Crystal, Space group, System, Method, Result
ScZn3(111), Pm-3m, -, ML-RPBE, Ead of O using RPBE -1.50 eV
Eu7Cd7Cu3Pt11, Pmma, (100) surface, ML-DFT-r2SCAN, adsorption energy of OH calculated with the r²SCAN functional -1.41 eV